{"formula": "Cl10 Fr2 H4 Mg1", "sg": "P21/c", "xc": "ML-r²SCAN+U", "remark": "without LO-TO splitting", "top optical phonon [cm-1]": 2285}
{"formula": "Cd4 Mn3 N2(01-18) slab", "sg": "R-3m", "xc": "an ML model of the study of adsorption in HSE06+D4 (starting from r²SCAN's structures)", "adsorption energy of CO by HSE06+D4 [eV]": -0.94}